About these data: all values are estimated by a machine-learned model of the named method and are neither calculated nor measured. Some random noise has been added.

What does estimated r2SCAN give for the energy of segregation (dopant at the optimal interface site minus dopant in the semiconductor) of the alpha-FeSi2/Si(001) heterointerface hosting Sn on a host lattice site (remark: an idealized interface)? about -0.9 eV.
The value we adopt for the estimated HSE06 pair binding energy (neutral charge states, negative if unbound) of Si containing substitutional Pd and the As_Si substitutional defect as nearest neighbours is 1.53 eV.
We consider substitutional F on the S site adjacent to Cl on the S sublattice in monolayer WS2, for which the estimated HSE06 binding energy (cost of moving the two defects far apart, all species neutral) is 1.4 eV.
Estimated pair binding strength (energy by which the neutral pair lies below its separate neutral constituents) for germanium containing the Li_i defect and a single Bi atom replacing Ge as nearest neighbours (estimated HSE06): 0.4 eV.
What does estimated r2SCAN give for the work of adhesion (energy per area to part the interface into relaxed surfaces, leaving the impurity where the energy is lower) of Sr(001) bonded to CrB-type YSi(010) with 4.7e14 C atoms per square centimetre in between (remark: not checked against measurements)? about 1.3 J/m2.
